{"formula": "GaPr3O6", "sg": "P4_3, No. 78", "case": "Pr vacancy", "xc": "ML-hybrid DFT (HSE06)", "remark": "further charges may be stable; 4f levels left out", "(1+/0) level relative to the valence band maximum [eV]": 1.14}